Approximate values from a learned model for materials that may not exist (not calculations).

[ML-r2SCAN] Sc3In/diamond(100) Schottky contact: specific interface energy γi = 2.08 J/m2
[an ML model of a learned potential] amorphous Si93Mg5Sc2 oxynitride with 30% N: ρ = 2.57 g/cm3
[ML-r2SCAN+rVV10 with HSE06 band edges] Hf(0001) on SnO2-ended BaSnO3(001) (cubic perovskite structure): n-type barrier height = -0.69 eV
[ML-r2SCAN+rVV10 with HSE06 band edges] Pnma MoGe2(001)/P63/mmc BN(0001) contact (remark: this method failed a lab check): n-type barrier height = 2.63 eV
[ML-r2SCAN] amorphous hafnium silicon aluminum oxide (Hf0.55Si0.36Al0.09O1.955) (remark: a learned potential made the glass): low-frequency dielectric constant = 11.0
[ML-r2SCAN] Hf3Lu6N10 (C2/m, #12), evaluated at temperature T = 300 K: monoisotopic lattice thermal conductivity = 10.1 W m⁻¹ K⁻¹
[ML-HSE06] CrCoN2 (I-42d, #122): predicted energy gap = 0.12 eV
[ML-r2SCAN+rVV10] amorphous barium zirconium hafnium oxide (Ba0.43Zr0.42Hf0.15O1.57) (remark: a learned potential made the glass): E = 72 GPa
[ML-r2SCAN] CaIn (Pm-3m), (111) surface: work function Φ = 3.34 eV
[ML-r2SCAN+rVV10 with HSE06 band edges] film of P42/ncm AuI(001) on P213 ZrOS(100): VBO (film relative to the substrate) = 0.54 eV
[ML-r2SCAN] Pt3In8Ca6 (Pmmm, #47): room-temperature resistivity = 32.6 uOhm cm
[ML-r2SCAN, quasi-harmonic to first order] Sc4C3 (I-43d): average linear CTE at 300 K (r2SCAN) = 8.9 ×10⁻⁶ K⁻¹